Estimated by a model fitted to DFT

Formula	Space group	System	Functional	Remark	Result
monoclinic HfO2	P21/c	substitutional Fe on the Hf site adjacent to substitutional F on the O site	surrogate HSE06	-	defect-pair binding energy for F_O(+1) + Fe_Hf(-1) → F_O–Fe_Hf(0) 0.47 eV
Si	-	interstitial Au atom [-1], diamond-cubic	ML-HSE06	-	energy barrier for diffusion (excluding formation) 0.61 eV
CdTe	F-43m	vanadium migration by the interstitial mechanism, zinc-blende, charge 0	ML-predicted DFT (r2SCAN)	-	migration barrier 0.81 eV
SiO2	P3221	Br interstitial with charge -1, α-quartz	estimated HSE06	-	migration barrier 0.25 eV
orthorhombic Si2N2O	-	1NN complex of a vacancy left by a missing N atom with S on the O sublattice	estimated HSE06	-	binding energy at E_F = the conduction band's bottom 0.43 eV
bixbyite In2O3	-	Mo replacing an In atom next to a Si atom occupying an In site	estimated HSE06	-	binding energy for all-neutral constituents -0.07 eV
wurtzite GaN	-	Mn occupying one Ga site and Cu at a site normally held by Ga on neighbouring sites	surrogate HSE06	-	binding energy associated with Cu_Ga(-1) + Mn_Ga(0) → Cu_Ga–Mn_Ga(-1) 0.53 eV
Si3N4	P63/m	interstitial Mn atoms with charge +3, β-phase	ML-predicted HSE06	-	energy barrier for diffusion (excluding formation) 0.27 eV
HfZrO4	Pc	B on interstitial sites carrying total charge +1, ordered ferroelectric	ML-HSE06	-	diffusion barrier 1.31 eV
diamond (C)	-	first-neighbour pair formed by the Si_C substitutional defect and an interstitial Ni atom	ML-predicted HSE06	shallow levels aren't counted	position of the +1/0 level above the VBM 2.17 eV
monoclinic ZrO2	-	Y substituting for Zr beside B replacing a Zr atom	ML-estimated HSE06	-	binding energy (positive if they attract) (B_Zr(-1) + Y_Zr(-1) → B_Zr–Y_Zr(-2)) 0.26 eV
α-Al2O3	-	fluorine interstitial paired with interstitial oxygen	surrogate HSE06	-	binding energy (attraction positive) for F_i(0) + O_i(0) → F_i–O_i(0) 0.76 eV
4H-SiC	-	extra Be atom between lattice sites immediately neighbouring substitutional Te on the Si site	ML-predicted HSE06	shallow levels aren't counted	CBM-referenced depth of ε(+2/+1) 1 eV
β-Ga2O3	C2/m	Mo substituting for Ga paired with Sb on the Ga site	estimated HSE06	shallow levels aren't counted	+2/+1 thermodynamic level (from VBM) 3.33 eV
quartz-type GeO2	-	nearest-neighbour pair of substitutional Sr on the Ge site and a single Li atom replacing Ge	ML-estimated HSE06	shallow levels aren't counted	distance of the -2/-3 level below the conduction band 1.54 eV
zircon-type HfSiO4	-	substitutional C on the Si site adjacent to Sc substituting for Si	estimated HSE06	shallow levels aren't counted	E(0/-1) − E_VBM 1.48 eV